Machine-learning estimates, not calculations

Within ML-estimated HSE06, a pair made of Lu replacing Hf and P replacing Hf (Lu$_{\mathrm{Hf}}$–P$_{\mathrm{Hf}}$) in monoclinic hafnium(IV) oxide (space group P2$_{1}$/c) is found to have a binding energy (isolated defects minus complex) for neutral defects of 4.27 eV.
Within ML-estimated HSE06, a pair made of P replacing Si and a C monovacancy (P$_{\mathrm{Si}}$–V$_{\mathrm{C}}$) in 3C-carborundum is found to have a binding energy (isolated defects minus complex) for (P$_{\mathrm{Si}}$-V$_{\mathrm{C}}$)$^{×}$ from P$_{\mathrm{Si}}^{•}$ + V$_{\mathrm{C}}^{×}$ + e⁻ of 1.38 eV.